Estimates, from a fitted model

ML-estimated linear thermal expansion coefficient [10⁻⁶/K]:
K₃YbF₆ is 20.6
NaBiSi₂O₆ is 11.9
Ba₃Cr₂(GeSe₄)₃ is 12.8
hexagonal Tb₀.₆Dy₀.₄ (No. 194) is 10.5
MoSbFe is 10.9
hexagonal Mg₀.₁Cd₀.₉ (No. 194) is 30.4
Zn₆Cu₄Ru₆Pb₂O₂₅ is 8.0
ErClS is 14.4
Sc4Sn3O12 is 8.2
P21/c LiCsAlV2BO9 is 14.0
Pb0.9Sn0.1Se0.2Te0.8 is 20.7
Na0.94Ti0.4Ni0.6O2 is 11.8
LuGa₁₂ is 18.6
Be₀.₁₄Zn₀.₈₆O is 5.4
CuBaS₂ is 15.8
Ca₃P₂S₈ is 14.3
NaB₃Te₅ is 18.0
PdBr is 25.9
La₄FeS₆O is 11.9
I₀.₉₅In₀.₀₅ is 41.5
La3VNi6Sb2P6 is 12.4
monoclinic Ga₁.₈₇Fe₀.₁₃O₃ (No. 12) is 6.5
cubic CsTlHgF₆ (No. 227) is 18.8
Mg₀.₃Zn₀.₇Ag₀.₉₅Sb is 20.0
Cu3As2Al is 17.6
MgDy₂Se₄ is 8.0
ordered Sr₀.₅Ca₀.₅O₂ is 19.3
Mn₂Bi₀.₂₈Sb₀.₇₂ is 29.0
Mo₀.₁₄Ti₀.₈₆ is 8.5
Zr₀.₉Ce₀.₁O₂ is 7.4
orthorhombic TePb₃O₆ (No. 62) is 13.9
In₀.₀₄Ga₀.₉₆As is 6.2